Crystal  Symmetry  Functional  Remark  Result
Si₀.₅La₀.₃₈Sr₀.₁₂O₁.₆₉ glass  -  ML-DFT (r2SCAN)  a learned potential made the glass  formation energy -3.3 eV atom⁻¹
Ti₂CdBaO₆  No. 107  ML-GW (G0W0@r²SCAN)  -  estimated energy gap 3.8 eV